Al(111)/Si-terminated V₃Si(111) interface; ML-r2SCAN+rVV10 (remark: this method failed a lab check); separation work: 3.0 J/m²
C₅H₅BrCuIN₂ (P2₁/c); ML-r2SCAN+rVV10; formation enthalpy: -0.1 eV/atom
IrAu₆Te₂ (P-62m); ML-r2SCAN; bulk modulus B_0: 107 GPa
Sc₀.₉Ta₀.₁O₁.₃₇N₀.₁₅/GaN gate stack; ML-r2SCAN with hybrid band edges (remark: a learned potential made the glass; this method failed a lab check); conduction band offset (Sc₀.₉Ta₀.₁O₁.₃₇N₀.₁₅ relative to GaN): 1.5 eV
NbPtSi on BeTe(001); ML-r2SCAN; specific interfacial energy: 1.5 J/m²
film of Pd₅In₃ on InP(110); ML-r2SCAN; specific interfacial energy: 0.7 J/m²
cubic BaSe(100)/monoclinic Y₂GeO₅(110) heterointerface; ML-r2SCAN+rVV10 with HSE06 band edges; valence band discontinuity ΔE_v (positive if higher in BaSe): 2.4 eV
CaEu₃Si₄Ge₄Rh₈ (P4/nmm); ML-r2SCAN; shear modulus μ: 62 GPa
junction between InₓGa₁₋ₓAs (x = 0.75) and Zn₀.₆₈₇₅Cd₀.₃₁₂₅S₀.₁₂₅Se₀.₆₂₅Te₀.₂₅ (substrate: GaSb(110)); ML-HSE06+SOC (remark: this method failed a lab check); valence band discontinuity ΔE_v (positive if higher in In₀.₇₅Ga₀.₂₅As): 0.5 eV
Nb₂Ba₂O₇ (Cmc2₁), tungsten on the niobium site (WNb); ML-HSE06 (remark: further charges may be stable); E(+/0) - E_VBM: 3.7 eV
Sc₂GeS₄ (Pnma); ML-r2SCAN; static dielectric constant ε_0: 38
MoWSe₃S (P-3m1); ML-HSE06+D3; formation enthalpy: -0.8 eV/atom
CsNa(NO3)2 (Pm); ML-r2SCAN (remark: without LO-TO splitting); highest phonon wavenumber at q = 0 (without LO–TO splitting): 1441 cm^-1
Ga₃NbTa₂Sr₆O₁₈ (P1); ML-r2SCAN; electron band mass: 3 m_e
Mo₂Mg₂La₂SO₁₀ (P2₁/m); ML-r2SCAN+rVV10; predicted electronic band gap: 1.9 eV
Hg₆Al₅Ca₉N₁₅ (P4/m); ML-r2SCAN; formation enthalpy: -0.8 eV/atom
La₂NaRbO₄ (P-6m2); ML-r2SCAN; bulk modulus B_0: 67 GPa
crystalline Nb₃Ru deposited on HfO₂, interfacial oxygen 7 nm⁻²; ML-r2SCAN (remark: a learned potential made the glass); work per unit area to separate the interface without relaxation: 3.0 J/m²
Pt in Al at 400 K; ML-r2SCAN; free energy change per solute atom on segregation from the bulk to grain boundaries: -0.6 eV
Ca₃Sr₂F₁₀ (R-3m), sulfur on the fluorine site (SF), defect formation energy minimized over growth conditions; ML-r2SCAN with HSE06 band edges (remark: further charges may be stable); midgap formation energy: 3.2 eV
aluminum orthoniobate (C2/m), antisite niobium on the aluminum sublattice (NbAl); ML-DD-RSH-CAM (remark: further charges may be stable); E(0/−) - E_VBM: 5.8 eV
AgRbH₂ (I-42d); ML-r2SCAN; hole effective mass m_p*: 1.2 m_e
TiO₂ homobilayer; ML-r2SCAN+rVV10 (remark: this method failed a lab check); work of adhesion (W_ad): 0.38 J/m²
largely disordered La deposited on HfSiO₄, interfacial oxygen 7 nm⁻²; ML-r2SCAN (remark: a learned potential made the glass; this method failed a lab check); effective work function: 3.6 eV